CsScHf₇O₁₆ (P1) by ML-HSE06 => estimated band gap 5.91 eV
HfHS (P4/nmm) by ML-r²SCAN => estimated band gap 0.00 eV
CaSO₄ (P-6) by ML-r²SCAN => electronic permittivity by r2SCAN 2.51
ScHfRuAl (P4mm) by ML-r²SCAN => bulk modulus 130 GPa
Nb3Zn4 (I4/mmm), (101) surface by ML-LDA => work function 4.36 eV
Co₂TaTe₂ (Pbam) by ML-r2SCAN+rVV10 => formation energy -0.23 eV per atom
Ge₀.₀₆₂₅Si₀.₉₃₇₅/Sn₀.₁₂₅Ge₀.₈₇₅ heterojunction (substrate: Ge(110)) by ML-HSE06+SOC (remark: this method failed a lab check) => hole barrier from the first layer into the second -0.81 eV
Ag2HfIn (R3) by ML-r²SCAN => plasma frequency 3.89 eV
glassy SiTeSe (atomic ratio Si:Te:Se = 12:57:31) by ML-r2SCAN+rVV10 (remark: a learned potential made the glass) => formation energy -0.04 eV/atom
WMoBi₄ (Pmc2₁) by ML-vdW-DF-cx => formation energy 0.21 eV per atom
Ba₂PBr (R-3m) by ML-r²SCAN => estimated band gap 1.47 eV
YZn₁₄Ga (Cmmm) by ML-r²SCAN => shear modulus 38.8 GPa